Surrogate-model predictions

Compound; Symmetry; System; Theory; Remark; Result
α-Al2O3; -; Be on Al's site next to interstitial F; ML-estimated HSE06; shallow levels aren't counted; ε(+1/0) above the valence band maximum 0.77 eV
polar orthorhombic HfO2; -; Sr on Hf's site next to Te on O's site; estimated HSE06; shallow levels aren't counted; transition level above valence band (+2/0) 1.69 eV
β-Si3N4; P63/m; Hf on Si's site next to Te on N's site; ML-predicted HSE06; shallow levels aren't counted; thermodynamic charge transition level (0/-1) from the valence band 4.3 eV
rock-salt MgO; -; Zr substituting for Mg in the first coordination shell of one K atom in an interstitial position; estimated HSE06; shallow levels aren't counted; +3/+2 level, VBM-referenced 4.26 eV
Si2N2O; Cmc21; nearest-neighbor pair of Sn at a Si site and O on the Si site; ML-estimated HSE06; shallow levels aren't counted; transition level above valence band (-2/-4) 5.48 eV
monoclinic Ga2O3; -; Mn on Ga's site next to a vacancy of Ga; ML-HSE06; shallow levels aren't counted; +1/0 level relative to the VBM 1.26 eV
α-quartz SiO2; -; complex of N at an interstitial site and the C-on-O substitution at nearest-neighbour separation; estimated HSE06; shallow levels aren't counted; +3/+2 thermodynamic level (from VBM) 0.5 eV
wurtzite AlN; -; 1NN complex of a single Br atom replacing N with substitutional As on the N site; ML-predicted HSE06; shallow levels aren't counted; ε(+2/0) referenced to the valence band edge 4.26 eV